Estimated by a model fitted to DFT

Crystal	Functional	Remark	Work of separation [J m⁻²]
P4/nmm NdOCl(001)/Pca21 CoAsS(010)	ML-r2SCAN+rVV10	-	0.78
Cmcm ScSi(001)/P2/c ScTaO4(110)	ML-r2SCAN+rVV10	this method failed a lab check: work of separation	1.41
Fddd TiSi2(111)/Fm-3m ThGe(100)	ML-r2SCAN+rVV10	-	1.87
Fm-3m Rh(100)/I-42d CuInS2(110)	ML-r2SCAN+rVV10	this method failed a lab check: work of separation	2.39
Pn-3m SiC2N4(100)/I41/a HfGeO4(001)	ML-r2SCAN+rVV10	-	1.19
P4/mmm FePt(001)/F-43m TiPtSn(100)	ML-r2SCAN+rVV10	this method failed a lab check: work of separation	3.79
P-3m1 SiTe2(10-10)/R-3m RbHoO2(10-14)	ML-r2SCAN+rVV10	this method failed a lab check: work of separation	0.34
Fd-3m LaRh2(100)/I4/mmm Sr4As2O(001)	ML-r2SCAN+rVV10	this method failed a lab check: work of separation	1.64
P63mc CdSe(11-20)/R-3m RbTbSe2(0001)	ML-r2SCAN+rVV10	-	0.24
Pm-3n V3Si(110)/F-43m InSb(110)	ML-r2SCAN+rVV10	this method failed a lab check: work of separation	2.94
Pm-3m MgAg(110)/Pm-3m SrMg(111)	ML-r2SCAN+rVV10	-	1.46
CoAl(110)/tetragonal zirconia-structured ZrO2(101) interface	ML-r2SCAN+rVV10	this method failed a lab check: a work of adhesion's change between two substrates	1.3
P21/c TaON(100)/P42/mnm MnF2(100)	ML-r2SCAN+rVV10	-	1.5
I-42m Cu2CdSnTe4(101)/Cmcm CaSO4(100)	ML-r2SCAN+rVV10	-	0.22
Pm-3m NbO(110) on Pnma SnS(100)	ML-r2SCAN+rVV10	this method failed a lab check: work of separation	0.78
I-4 ZnAl2Te4(100)/Ima2 Ba2In2O5(100)	ML-r2SCAN+rVV10	-	1.54
P6422 TaSi2(0001) on P-3m1 SrZn2As2(10-11)	ML-r2SCAN+rVV10	this method failed a lab check: work of separation	1.45
P41212 SiO2(101)/P3121 GaAsO4(0001)	ML-r2SCAN+rVV10	-	2.58
F-43m YNiBi(100)/Fm-3m SrTe(100)	ML-r2SCAN+rVV10	-	1.31
P63/mmc Zr3Al3C5(0001)/Fdd2 PdF4(110)	ML-r2SCAN+rVV10	this method failed a lab check: work of separation	7.01
I4/mcm CoSn2(110)/R-3m Ti8C5(0001)	ML-r2SCAN+rVV10	-	3.49
I4/mcm CuAl2(110)/Pm-3m ScPd3(111)	ML-r2SCAN+rVV10	-	3.53
Fm-3m Cu(100) on I4/mmm TiGa3(101)	ML-r2SCAN+rVV10	-	2.92
R-3m RbSmO2(10-14)/C2/c YNbO4(010)	ML-r2SCAN+rVV10	-	0.95
Pm-3m SrHg(100)/P21/c Ca3WO6(010)	ML-r2SCAN+rVV10	this method failed a lab check: work of separation	1.41
Ti(0001) on YB-ended YB2(11−21) (aluminium diboride structure)	ML-r2SCAN+rVV10	this method has passed no lab check, and failed one on pairs that react	4
Pm-3n Mo3Ga(110)/Pm-3m NiAl(110)	ML-r2SCAN+rVV10	-	4.29
R-3 BaSnF6(10-10)/F-43m BeSe(100)	ML-r2SCAN+rVV10	-	0.84
Im-3m Li(100) on I4/mmm K2MgH4(001)	ML-r2SCAN+rVV10	this method failed a lab check: work of separation	0.33
Pm-3m Sr3SnO(110) on I4/mmm In(101)	ML-r2SCAN+rVV10	-	1.12
Fm-3m RbF(100) on Cmcm MgTi2O5(110)	ML-r2SCAN+rVV10	-	0.6
CuAu(101)/LaGaO3(120) interface	ML-r2SCAN+rVV10	this method failed a lab check: a work of adhesion's change between two substrates	0.94